Predictions of a model fitted to DFT for materials that may not exist:

Compound; Symmetry; Functional; Result
monoclinic Sn2P2S6; C2/m, #12; ML-DFT-r2SCAN; ion-clamped dielectric constant (r²SCAN) 7.67
tetragonal RaCdAsF; P4/nmm, #129; ML-DFT-r2SCAN; ε∞ 7.08
BeTeS3; R3c; ML-DFT-r2SCAN; ε∞ 9.5
monoclinic Be6Ge6Bi2Sb2O21; P21/c, #14; ML-DFT-HSE06; ε∞ 3.70
Si12TeSe2S9; Pc; ML-DFT-r2SCAN; ion-clamped dielectric constant (r²SCAN) 9.3
rhombohedral Ba3HoRhO6; R-3c, #167; ML-DFT-HSE06; ε∞ 4.31
PbTi3O7; Immm; ML-DFT-HSE06; ε∞ 5.89
InMgAlS4; P4/nnc; ML-HSE06, on the structure from r2SCAN; high-frequency dielectric constant (HSE06) 4.67
Rb2Na4Ba2O5; P42/mnm; ML-DFT-HSE06; ε∞ 3.15
triclinic K2LiBAs2P12; P1, #1; ML-DFT-HSE06; ε∞ 5.71
monoclinic Ba2LuTaO6; P21/c, #14; ML-DFT-r2SCAN; ε∞ 4.33
AlTaO4; C2/m; ML-DFT-HSE06; ε∞ 3.49
triclinic C15H18N2O; P1, #1; ML-DFT-HSE06; ε∞ 2.71
monoclinic GeTeP; P21, #4; ML-r2SCAN and r2SCAN+rVV10; ε∞ 11.9
orthorhombic CaNi3O4; Ama2, #40; ML-PBEsol+U; ε∞ 7.30
CdZnIn4Te4S4; F-43m; ML-DFT-r2SCAN; ion-clamped dielectric constant (r²SCAN) 8.4